| Formula | Method | Remark | Electron barrier height [eV] |
|---|---|---|---|
| SrSi on H-terminated diamond(111) | ML-r²SCAN with HSE06 band edges | this method failed a lab check | 3.05 |